| Formula | Symmetry | Method | Effective hole mass along the crystallographic c axis [m₀] |
|---|---|---|---|
| Zn2SiScAs4 | I-4 | ML-r2SCAN | 0.8 |
| Ba$_{3}$GeCl$_{2}$ | Fddd | ML-r2SCAN+rVV10 | 5 |
| Ba$_{2}$Sr$_{3}$Al$_{10}$Te$_{20}$ | P4/nbm | ML-r2SCAN+rVV10 | 1.4 |
| FrSO$_{2}$F | Pnma | ML-r2SCAN | 7 |
| Ba2InUO6 | I4/m | ML-r2SCAN+U | 19 |
| In$_{2}$O$_{2}$(SiN$_{2}$) | P6$_{3}$/mmc | ML-r2SCAN | 2.9 |
| Zr$_{2}$O(SO$_{4}$) | P-42$_{1}$c | ML-r2SCAN | 4 |
| BaSiTeO$_{6}$ | P-31c | ML-r2SCAN | 5 |
| Sr3CaTc2N6 | P-3m1 | ML-r2SCAN | 2.6 |
| Rb$_{2}$AgBr | Cmcm | ML-r2SCAN+rVV10 | 1.0 |
| SrBe$_{2}$Ti$_{2}$O$_{7}$ | Pmn2$_{1}$ | ML-r2SCAN | 4 |
| K$_{2}$La$_{2}$ZrO$_{6}$ | Cmcm | ML-r2SCAN | 4 |